Rough figures, taken from calculations and perturbed at random

## wurtzite BeO, interstitial vanadium diffusion, q = +2, unpaired electrons: 3
approximate DFT-HSE06 results
(0 0 1) in-plane migration barrier: 2.06 eV

## ZnO, Ag atom at an interstitial site in charge state +1, wurtzite
approximate r2SCAN results
migration barrier (within the (0 0 1) plane): 0.02 eV

## Si3N4, interstitial Ag, q = 0, β-phase, unpaired electrons: 1
approximate HSE06 results
activation energy for migration (along [0 0 1]): 0.12 eV

## InGaZnO4, Li interstitial in the +1 charge state, ordered crystalline
approximate r2SCAN results
migration barrier (along [0 1 0]): 0.54 eV

## CaF2 (space group Fm-3m), -1 state of vacancy-assisted In on Ca sites (with V_Ca), fluorite-type
approximate r2SCAN results
activation energy for migration (in all three dimensions): 2.25 eV

## HfSiO4 (space group I41/amd), Pt migration by the interstitial mechanism, zircon-type, charge +2
approximate HSE06 results
migration barrier (along [0 0 1]): 0.72 eV

## WS2 (space group P63/mmc), Pd migration by the interstitial mechanism, bulk 2H, charge 0
approximate r2SCAN results
energy barrier for diffusion (excluding formation) (within the (0 0 1) plane): 0.42 eV

## WSe2, Ti interstitial in charge state +2, bulk 2H, unpaired electrons: 2
approximate r2SCAN results
remark: r2SCAN's barrier changed by -0.13 eV from the smaller supercell to the larger, so it may not be converged in the cell's size
migration barrier (within the (0 0 1) plane): 0.73 eV

## Ge, As_int with charge +1, diamond-cubic
approximate HSE06 results
rate-limiting migration barrier (in all three dimensions): 0.49 eV

## cubic BN, interstitial As with charge -1
approximate HSE06 results
kinetic barrier to long-range diffusion (in all three dimensions): 7.25 eV

## θ-Al2O3, Pt atom at an interstitial site with charge 0
approximate HSE06 results
hopping barrier for long-range diffusion (along [0 1 0]): 1.28 eV

## AlN, interstitial Mg atoms [+2], wurtzite
approximate HSE06 results
diffusion barrier (within the (0 0 1) plane): 2.39 eV

## Si, Ru_i(0), diamond-cubic, unpaired electrons: 2
approximate HSE06 results
remark: By the program's test, r2SCAN's top is a crossing of two electronic states, and not a smooth saddle
migration energy (in all three dimensions): 1.09 eV

## SnO2 (space group P42/mnm), migration of interstitial Mg, rutile, charge +2
approximate r2SCAN results
migration enthalpy (along [0 0 1]): 0.08 eV

## SiC (space group P63mc), interstitial Mo atoms in charge state 0, 4H
approximate HSE06 results
remark: The lowest form's or the saddle's largest moves, in the smaller cell and then in HSE06, add up to over 0.8 Å, so HSE06's value is less sure; If the spin changes on the way, to 2 unpaired electrons, the barrier in r2SCAN could be as low as 3.34 eV
migration energy (within the (0 0 1) plane): 4.08 eV